# Output of a DFT surrogate for known or invented materials (not first-principles results)

[ML-r2SCAN meta-GGA] Fe3Li3Ni5Pd5(101) (P422): electron work function = 3.93 eV
[ML-r2SCAN meta-GGA] ZrNb2B4 (Immm), (100) surface: electron work function = 3.87 eV
[ML-r2SCAN meta-GGA] ScTiTl2(331) (Fm-3m): electron work function = 3.88 eV
[ML-r2SCAN meta-GGA] Al2Sn2Sr(110) (I4/mmm): electron work function = 3.72 eV